amorphous lanthanum silicon hafnium aluminum oxide (Si/(La+Si+Hf+Al) = 0.18, Al/(La+Si+Hf+Al) = 0.08, Hf/(La+Si+Hf+Al) = 0.07)
functional: ML-r2SCAN with HSE06's shift
remark: a learned potential made the glass; this method failed a lab check
estimated Tauc gap: 5.50 eV

Zr₆InSn₂ in P6̄2m, No. 189
functional: ML-r2SCAN
K_0: 106 GPa

trigonal CaI₂(0001)/tetragonal BaTiO₃(100) stack
functional: ML-r2SCAN+rVV10 with HSE06 band edges
valence-band offset (CaI₂ minus BaTiO₃): 0.29 eV

Y₆NiSe₅ (401̄) surface in C2/m, No. 12
functional: ML-r2SCAN
surface formation energy: 0.76 J/m2

LaZnGe3H9 in P63mc, at 300 K
functional: ML-r2SCAN
isotope-pure lattice thermal conductivity (LTC): 1.49 W/m-K

C₁₁H₁₄Cl₂N₂Sn (121) surface in P1̄, No. 2, from the bulk band edges
functional: ML-HSE06
E_vac − E_VBM: 6.52 eV

film of tetragonal FeNi(101) on hexagonal AlN(101̄0)
functional: ML-r2SCAN+rVV10
remark: this method failed a lab check
work per unit area to separate the interface into two free surfaces: 2.54 J/m2

Sr3GeO in Pnma, Li on Sr's site
functional: ML-DD-RSH-CAM
remark: further charges may be stable
E(0/-1) - E_VBM: 0.00 eV

In₂AlP₃ in Imm2, No. 44
functional: ML-HSEsol
high-frequency dielectric constant ε_∞: 8.4

K₂Ta₁₀TiRe₁₀N₃₂ in C2, No. 5
functional: ML-r2SCAN
estimated band gap: 0.12 eV

monolayer ZrNCl on Ag(100)
functional: ML-r2SCAN+rVV10 with HSE06 band edges
remark: this method failed a lab check
Schottky barrier to the conduction band: 0.11 eV

SrMgAg₂ in Pmma, No. 51
functional: ML-r2SCAN
modulus of elasticity in shear: 16.8 GPa

double-layer CrBr₃
functional: ML-r2SCAN+rVV10
remark: this method failed a lab check
energy per unit area required to separate the layers: 0.202 J/m2

Ti₄C₃P in R3̄m, No. 166
functional: ML-r2SCAN
bulk resistivity at room temperature: 20.9 micro-ohm cm

Zr₂CoO (011̄2) surface in R3̄m, No. 166
functional: ML-r2SCAN
vacuum work function: 3.30 eV

Al(111)/NiGe(111) interface
functional: ML-r2SCAN+rVV10
remark: this method failed a lab check
reversible work per unit area to separate the interface into two free surfaces: 2.19 J/m2

ordered Cd₀.₂₅Zn₀.₇₅Te in P4̄3m, No. 215, Te self-interstitial, under the most favorable growth conditions for the defect
functional: ML-r2SCAN with HSE06 band edges
remark: further charges may be stable
formation energy with the Fermi level at midgap: 2.23 eV

ZnSe in P63mc, Zn migration by the interstitial mechanism, charge: 2, path: the easiest
functional: ML-r2SCAN on a learned potential's paths
migration barrier E_m: 0.48 eV

TlSbTe₂ (thallium antimony ditelluride) in Fd3̄m, No. 227, (100) slab
functional: ML-r2SCAN+rVV10
E_vac − E_VBM: 4.49 eV

Pm-3m YB6(111) on I41/a BaMoO4(101), fit 2
functional: ML-r2SCAN+rVV10 with HSE06 band edges
remark: this method failed a lab check
Schottky barrier to the conduction band: 0.79 eV

xenotime erbium(III) phosphate, Y at the Er position
functional: ML-r2SCAN with HSE06 band edges
remark: further charges may be stable; 4f levels left out
E(0/-1) - E_VBM: 7.28 eV

amorphous Ta67Zr17Ti12Ge4 oxide
functional: ML-r2SCAN+rVV10
remark: a learned potential made the glass
dens.: 6.81 g/cc

Mg₄Ta₂O₉ in P3̄c1, No. 165, Mgᵢ migration, ion charge: 2, path: the easiest
functional: ML-HSE06 on a learned potential's paths
migration barrier E_m: 2.23 eV

InHf–a-ZrO₂ interface
functional: ML-r2SCAN
remark: a learned potential made the glass; this method failed a lab check
effective work function: 3.77 eV

Cs₅BeCdI₆Br₃ in C222₁, No. 20
functional: ML-HSE06
high-frequency dielectric constant ε_∞: 2.99

Rb₃KGa₄O₈ in P2₁2₁2₁, No. 19
functional: ML-r2SCAN+rVV10
ΔE_f: -2.06 eV atom⁻¹

ZnS0.125Te0.875/In0.9375Ga0.0625As0.3125P0.6875 on InP(001)
functional: ML-HSE06 with spin–orbit coupling
remark: this method failed a lab check
conduction-band offset (In₀.₉₃₇₅Ga₀.₀₆₂₅As₀.₃₁₂₅P₀.₆₈₇₅ minus ZnS₀.₁₂₅Te₀.₈₇₅): -1.09 eV

MgV₄Rh₅ in P4/mmm, No. 123
functional: ML-r2SCAN
K_0: 194 GPa

CaIn₂Se₄ (100) surface in Pnma, No. 62
functional: ML-r2SCAN+rVV10
E_vac − E_VBM: 5.57 eV

CoBa₂Zn₅ in I4/mmm, No. 139
functional: ML-r2SCAN
plasma frequency: 2.62 eV

Mo3NiGe4 in R3, (3-1-21) surface
functional: ML-r2SCAN
vacuum work function: 4.57 eV

CaPb on amorphous Al2O3
functional: ML-r2SCAN
remark: a learned potential made the glass
unrelaxed work of adhesion: 1.85 J/m2